Rough figures, taken from calculations and perturbed at random

formula & space group & case & theory & remark & result \\
\hline
hafnium oxide & Pca2$_1$ & Lu replacing Hf (Lu$_\text{Hf}$) & approximate HSE06 & the host may rearrange around Lu_Hf(+1) & ε(+/0) − E$_v$ 0.28 eV \\
4H-SiC & P63mc & F on C's site next to a vacancy of C & approximate HSE06 & - & ε(2+/+) − E$_v$ 1.99 eV \\